formula	space group	functional	birefringence
silver(I) chromate	Ibca, orthorhombic	ML-r2SCAN, of the electrons alone, at long wavelengths	0.132
P3H10C6NO6	C2/c, monoclinic	ML-r2SCAN, of the electrons alone, at long wavelengths	0.094
O4RhTa	I41md, tetragonal	ML-DFT-r2SCAN	0.126
FeO6Si2Sr	P-1, triclinic	ML-DFT-HSE06	0.028
Ga2GeN4Sr	P4mm, tetragonal	ML-DFT-r2SCAN	0.080
CsAgB2H10C12I2	P3, trigonal	ML-r2SCAN and r2SCAN+rVV10	0.119
O16Sn7Te	Immm, orthorhombic	ML-HSE06, of the electrons alone, at long wavelengths	0.121
Al2B3HO8	Pnma, orthorhombic	ML-r2SCAN and r2SCAN+rVV10	0.073